Estimated by a model fitted to DFT

I-42d CuAlSe2(101) on Fm-3m K2S(111) was studied in estimated r2SCAN+rVV10, where its ideal work of separation equals 0.37 J m⁻².